# Properties predicted by machine learning for materials that may not exist (not calculations)

Compound & Symmetry & System & Functional & Remark & Result \\
\hline
amorphous Si66Ce24Ti10 oxynitride with 20% N & - & - & ML-DFT-r2SCAN & a learned potential made the glass & predicted bandgap with tail states 2.15 eV \\
strontium nitride hydride & R-3m, No. 166 & (10-11) slab, from the bulk band edges & ML-DFT-HSE06 & - & valence band maximum below the vacuum level 2.85 eV \\
Zr₇Ca₂O₁₆ & R-3, No. 148 & V_Ca, under the most favorable growth conditions for the defect & ML-r²SCAN with HSE06 band edges & further charges may be stable & ΔHf (EF = E_VBM + Eg/2) 0.63 eV \\
Bi₂Hf₅B₈ & C2/m, No. 12 & - & ML-DFT-r2SCAN & - & predicted band-gap energy 0.00 eV \\